Approximate values from a learned model for possibly hypothetical materials (not calculations):

ML-DFT-r2SCAN gives a (111)-oriented surface of nickel manganese germanide Ni6MnGe (Fm-3m, #225) a workfunction of 4.76 eV.
ML-r2SCAN+rVV10 gives Hg2Zn9Se6S5 (C2/m, #12) (remark: without LO-TO splitting) an ω_max(Γ) of 328 1/cm.
ML-r2SCAN+rVV10 with HSE06 band edges gives Pn-3m Cu2O(111) covered by P21 Te2O5(001) a ΔEv (Te2O5 relative to Cu2O) of -2.16 eV.
ML-r2SCAN with HSE06's shift predicts that amorphous Sc35Hf33Zr23Li9 oxide (remark: a learned potential made the glass; this method failed a lab check) has a predicted Tauc-plot optical bandgap of 5.32 eV.
ML-r2SCAN+rVV10 predicts that a (20-1)-oriented surface of rubidium scandium sulfide Rb3ScS3 (C2/m, #12) has a γ_surf of 0.28 J m⁻².
an ML model of a learned potential predicts that amorphous Y44Al28Ta28 oxynitride with 23% N has a mass per unit volume of 5.74 g/cm^3.
ML-DFT-r2SCAN predicts that PbSbO2I (Cmcm, #63) has a bulk modulus of 43.8 GPa.
ML-DFT-r2SCAN gives PdCoO2 on ZnTe(110) an interfacial energy of -1.16 J m⁻².
ML-r2SCAN with HSE06 band edges predicts that Se on S's site in PtS (P42/mmc) (in the growth that favours it most) (remark: further charges may be stable) has an E_form (EF at midgap) of 0.16 eV.
ML-r2SCAN+rVV10 predicts that a (010)-oriented surface of rubidium lutetium cadmium telluride RbLuCdTe3 (Cmcm, #63) (from the bulk band edges) has a VBM depth below vacuum of 2.98 eV.
ML-DFT-r2SCAN predicts that a (100)-oriented surface of barium iron boride BaFe4B4 (P42/n, #86) has a workfunction of 2.32 eV.
ML-DFT-r2SCAN predicts that Ta3Pd5 intermetallic (P-62m, #189) has an average linear thermal expansion coefficient at room temperature of 9.4 10⁻⁶/K.
ML-DFT-r2SCAN predicts that the hafnium vanadium sulfide HfV4S8 (P63/mmc, #194) has an electron effective mass of 2.31 m_0.
ML-DFT-r2SCAN predicts that NaFr2AsO4 (P21/m, #11) (remark: without LO-TO splitting) has an ω_max(Γ) of 807 1/cm.
ML-DFT-r2SCAN gives NbB2 on GaN(0001) an interfacial energy of 0.38 J m⁻².
ML-DFT-r2SCAN predicts that Ti2VRh5 intermetallic (Pbam, #55) has a plasma frequency of 2.79 eV.